Estimates for ideal, clean interfaces

According to ML-estimated r2SCAN+rVV10, I4/mmm VNi3(001) on P4mm BaTiO3(100) (remark: this method failed a lab check: work of separation) has a work of separation of 2.67 J/m2.